Estimates for ideal, clean interfaces

Formula	Functional	Remark	Result
P6₃/mmc Co(10-10)/P4/mcc NbTe₄(111) junction	estimated r²SCAN+rVV10	-	interface separation energy 1.93 J/m2
Fm-3m K₂O(110)/F-43m ZnTe(110) junction	estimated r²SCAN+rVV10	-	interface separation energy 1.09 J/m2
Fd-3m Ge(111)/Fddd Ag₂SeO₄(011) junction	estimated r²SCAN+rVV10	-	interface separation energy 1.07 J/m2
P42/mnm FeF2(110) on F-43m SiC(110)	estimated r²SCAN+rVV10	-	interface separation energy 2.89 J/m2
Pm-3m TiRe(111)/R-3m B₆P(0001) junction	estimated r²SCAN+rVV10	this method failed a lab check: work of separation	interface separation energy 4.2 J/m2
I-42m V₃S(110)/P4mm BaTiO₃(110) junction	estimated r²SCAN+rVV10	this method failed a lab check: work of separation	interface separation energy 1.85 J/m2
P6₃/mmc Co(0001)/F-43m ScAuSn(100) junction	estimated r²SCAN+rVV10	this method failed a lab check: work of separation	interface separation energy 2.89 J/m2
Cmcm ZrSi(010)/Fm-3m MgSe(100) junction	estimated r²SCAN+rVV10	this method failed a lab check: work of separation	interface separation energy 1.06 J/m2
I-42m V₃S(110)/Cmcm BaPd(010) junction	estimated r²SCAN+rVV10	-	interface separation energy 1.14 J/m2
Pm-3m Ti₃AlN(100)/Fm-3m LaSe(100) junction	estimated r²SCAN+rVV10	-	interface separation energy 1.99 J/m2
P2₁2₁2 Pd₇Se₄(010)/P6₃/mmc CaIn₂P₂(0001) junction	estimated r²SCAN+rVV10	this method failed a lab check: work of separation	interface separation energy 2.2 J/m2
Pnma TiSi(110)/F-43m TmNiSb(110) junction	estimated r²SCAN+rVV10	this method failed a lab check: work of separation	interface separation energy 2.21 J/m2
Im-3m Fe(111)/P4/mmm Ba₂Nb₅O₉(001) junction	estimated r²SCAN+rVV10	-	interface separation energy 2.04 J/m2
I4₁/a BaWO₄(001)/P4/nmm LaCuOS(102) junction	estimated r²SCAN+rVV10	-	interface separation energy 0.86 J/m2
Au(001) on Ni2B(101) (CuAl2 structure)	estimated r²SCAN+rVV10	this method has passed no lab check, and failed one on pairs that react	work of interfacial separation per unit area 3.03 J/m2
Ce(111) on BeO(11−20)	estimated r²SCAN+rVV10	this method failed a lab check: a work of adhesion's change between two substrates	work of interfacial separation per unit area 1.06 J/m2
C2/m NbSb₂(10-1)/P-4m2 AlInP₂(100) [zincblende (110)] junction	estimated r²SCAN+rVV10	this method failed a lab check: work of separation	interface separation energy 0.9 J/m2
Pm-3m Ni3Si(111) on Fm-3m Pt(110)	estimated r²SCAN+rVV10	-	interface separation energy 4.1 J/m2
I4/mmm NbGa₃(101)/P4₂/nmc ZrO₂(101) junction	estimated r²SCAN+rVV10	this method failed a lab check: work of separation	interface separation energy 0.91 J/m2
I4/mmm MoSi₂(001)/C2/m Nb₆C₅(021) junction	estimated r²SCAN+rVV10	-	interface separation energy 2.98 J/m2
Ta(110) on Sr-terminated SrHfO₃(010)	estimated r²SCAN+rVV10	this method failed a lab check: a work of adhesion's change between two substrates	work of interfacial separation per unit area 1.48 J/m2
Fm-3m ZrC(100)/I4/mmm BaO₂(001) junction	estimated r²SCAN+rVV10	this method failed a lab check: work of separation	interface separation energy 1.02 J/m2
Fm-3m Cu(110)/I4/mcm Co₂B(110) junction	estimated r²SCAN+rVV10	-	interface separation energy 4.07 J/m2
C2/m CoGe(001)/Pm-3m CuAu₃(100) junction	estimated r²SCAN+rVV10	-	interface separation energy 2.92 J/m2
Pnma TiSi(001)/Cmc2₁ K₂Se₃(110) junction	estimated r²SCAN+rVV10	this method failed a lab check: work of separation	interface separation energy 1.39 J/m2
Im-3m Ta(110)/I4/mmm In(101) junction	estimated r²SCAN+rVV10	-	interface separation energy 2.82 J/m2
F-43m GaP(110)/Fd-3m ZnAl₂O₄(110) junction	estimated r²SCAN+rVV10	-	interface separation energy 1.24 J/m2
Im-3m Ra(100) on R-3c Cr2O3(01-12)	estimated r²SCAN+rVV10	this method failed a lab check: work of separation	interface separation energy 1.4 J/m2
Fm-3m PbTe(100)/Fm-3m LiF(100) junction	estimated r²SCAN+rVV10	-	interface separation energy 0.26 J/m2
P6/mmm LaZn5(10-10) on Fm-3m ThN(100)	estimated r²SCAN+rVV10	-	interface separation energy 1.88 J/m2
Fm-3m Ni(111)/I4/m Nb₅Se₄(110) junction	estimated r²SCAN+rVV10	-	interface separation energy 2.43 J/m2
Pmmn Cu₃Sn(100)/Fm-3m AcH₂(111) junction	estimated r²SCAN+rVV10	-	interface separation energy 1.61 J/m2